Surrogate-model predictions

| formula | symmetry | system | theory | remark | result |
|---|---|---|---|---|---|
| tetragonal TiSrO₃ | - | interstitial vanadium next to phosphorus replacing oxygen | ML-estimated HSE06 | - | binding energy of the complex (P_O⁻ + vanadiumᵢ⁺ ⇌ (P_O-vanadiumᵢ)⁰, energy cost of separating the pair) 0.54 eV |
| θ-Al2O3 | - | Mg occupying one Al site in the first coordination shell of Zr occupying one Al site | ML-HSE06 | - | Fermi-level-dependent binding energy at mid-gap 0.64 eV |
| SiO2 | - | Pt atom at an interstitial site carrying total charge +1, α-quartz | ML-predicted r2SCAN | - | migration energy 0.61 eV |
| germanium | - | Be on Ge's site next to In on Ge's site | surrogate HSE06 | - | binding energy (positive if they attract) (Be_Ge(-2) + In_Ge(-1) + h⁺ → Be_Ge–In_Ge(-2)) -0.21 eV |
| fluorite CaF2 | - | interstitially diffusing As, q = +5 | ML-estimated HSE06 | - | migration enthalpy 2.51 eV |
| tetragonal ZrO2 | - | mobile interstitial Ru carrying total charge +2 | surrogate r2SCAN | - | migration energy 2.56 eV |
| rhombohedral YOF | - | Ti_Y-V_Y pair carrying total charge -2 | ML-predicted r2SCAN | - | migration barrier 3.15 eV |
| o-HfO2 | Pca21 | substitutional Ca on the Hf site and one N atom in an interstitial position side by side | ML-estimated HSE06 | - | neutral-state association energy 3.44 eV |
| wurtzite AlN | - | one Y atom in place of a host Al atom and one Mo atom in place of a host Al atom side by side | ML-estimated HSE06 | - | binding energy evaluated at mid-gap 0.14 eV |
| diamond | - | Au on C's site next to interstitial C | ML-HSE06 | shallow levels aren't counted | +1/0 charge-state transition energy above the VBM 1.78 eV |
| β-Si3N4 | - | nearest-neighbor pair of a lithium atom occupying a silicon site and carbon at a nitrogen site | ML-predicted HSE06 | shallow levels aren't counted | -2/-3 thermodynamic level (from VBM) 3.78 eV |
| hafnon, HfSiO4 | - | Cu on Si's site next to Mg on Hf's site | estimated HSE06 | - | binding energy (positive if they attract) (Cu_Si(-3) + Mg_Hf(-2) → Cu_Si–Mg_Hf(-5)) -1.85 eV |